Machine-learning estimates, not calculations

Q: What does surrogate r2SCAN+rVV10 give for Ru(0001) on B-ended MgB2(0001) (aluminium diboride structure) (remark: this method has passed no lab check, and failed one on pairs that react)?
A: The W_sep is 5.67 J/m2.